These calculated values have been blurred a little, so none is exact.

The impurity segregation energy (interface minus bulk GaAs) obtained with approximate DFT-r2SCAN for Sc replacing Al or Ga at the interface of AlAs grown on GaAs(001) (incorporated dose: 0.78x10^14 at/cm2) is -0.05 eV.
We consider the In$_{0.6875}$Al$_{0.3125}$As$_{0.9375}$P$_{0.0625}$/InP heterojunction, strained to InP (001), for which the approximate HSE06 + SOC VBM of In$_{0.6875}$Al$_{0.3125}$As$_{0.9375}$P$_{0.0625}$ relative to InP is about 0.52 eV.
The predicted segregation energy from bulk Ge for H as an interstitial at the interface of Ge on Si(110) (1.59×10¹⁴ per cm²), using approximate DFT-HSE06, is 0.05 eV.
When Ga$_\text{Zr}$–F$_\text{O}$ in monoclinic O$_{2}$Zr is treated with approximate DFT-r2SCAN, the minimum energy found with respect to the nearest pair for charge 0 and defect–defect distance 3.75 Å is about 0.42 eV.
Using approximate DFT-HSE06, we find that the transition level ε(+/-) measured from the VBM for S on Ge's site next to Sb on Ge's site in diamond-cubic Ge (Fd-3m) (remark: at or just beyond a band edge in HSE06) is about 0.68 eV.
Approximate DFT-HSE06 puts the transition level ε(+/0) measured from the VBM for Mg$_\text{Hf}$–Al$_\text{Hf}$ in ordered Hf$_{0.5}$Zr$_{0.5}$O$_{2}$ (#7, ordered alloy phase) (remark: the host may rearrange around Al_Hf–Mg_Hf(+1); a lower state of Al_Hf–Mg_Hf(+1) may be missing; the host may rearrange around Al_Hf–Mg_Hf(0)) at about 0.53 eV.
As for Ta$_\text{Hf}$–C$_\text{O}$ in HfO$_{2}$ (#29) (remark: C_O–Ta_Hf(+7) may not be converged; the host may rearrange around C_O–Ta_Hf(+5)), the transition level ε(7+/5+) measured from the VBM with approximate DFT-HSE06 comes out at 1.73 eV.
Here the electron barrier height for LaPd$_{5}$/4H-SiC(0001) (remark: this method failed its lab check) is given by approximate r²SCAN with HSE06 band edges as 1.5 eV.
For the VBM of BiITe relative to BiOCl for BiOCl/BiITe bilayer (remark: this method failed a lab check: barrier for holes), the approximate r²SCAN+rVV10 with HSE06 band edges value is about 2.35 eV.
For the ruthenium (10$\bar{1}$5) grain boundary co-doped with oxygen (interstitial site 2), carbon (loose substitutional site) and sulfur (tight substitutional site), the approximate DFT-r2SCAN segregation energy per point defect is about -1.27 eV.
The approximate DFT-r2SCAN E$_{mig}$ within the (0 0 1) plane for hafnium diffusing interstitially in CSi (#186, 4H, charge state +4) is 1.9 eV.
